| crystal | symmetry | case | functional | remark | transition level above valence band (0/-1) [eV] |
|---|---|---|---|---|---|
| BeZn2O3 | Imm2 | Li on Be's site | ML-r²SCAN with HSE06 band edges | further charges may be stable | 0.65 |